Estimates, from a fitted model

For each compound: ML-estimated band gap [electron volts]; ML-estimated formation enthalpy [eV atom⁻¹]; ML-estimated characteristic Debye temperature [kelvins]
cesium lithium chromium telluride (Cs₀.₀₅Li₀.₉₅CrTe₂): 0.38 -0.70 215
C₄Cu₃H₂₀N₂O₁₂P₄: 3.4 -0.95 373
Ag₀.₄ClCs₀.₆H₂O₅: 3.4 -0.61 197
cubic Cs₃PO₄ (I-43m): 5.6 -2.43 188
lithium ytterbium sulfide (LiYbS₂): 2.7 -2.03 304
BaCdGeS4: 3.3 -1.20 227
CuRh₂Te₀.₀₆O₃.₉₄: 0.8 -0.90 329
orthorhombic gadolinium niobium oxide (GdNb₅O₁₄) (Pmmn): 3.6 -3.02 450